Learned estimates of DFT results for real and hypothetical materials (not first-principles results):

[ML-HSE06+SOC] In0.375Ga0.625As0.875Sb0.125/In0.25Al0.75As0.875Sb0.125 interface on a (001) InP substrate (remark: this method failed a lab check): VBO (In0.375Ga0.625As0.875Sb0.125 relative to In0.25Al0.75As0.875Sb0.125) = 0.35 eV
[ML-r2SCAN] IrF5 (Cmmm): bulk modulus B0 = 22.9 GPa
[ML-r2SCAN] Mn10Mo2Y (Immm): ωp = 1.36 eV
[ML-r²SCAN+rVV10] melt-quenched amorphous Ag-Ge (27 at.% Ge, balance Ag) (remark: a learned potential made the glass): E = 55 GPa
[ML-r2SCAN] Ga3ZnSc4 (R-3m): estimated Eg = 0.00 eV
[ML-r²SCAN+U] Ga2NiO4 (Fd-3m): elastic shear modulus = 80 GPa
[ML-r2SCAN] TiZr3N4 (Pm-3m), neutral N vacancy, N-rich: energy of formation = 3.23 eV
[ML-r2SCAN] CuBaP (Pm): bulk modulus B0 = 57 GPa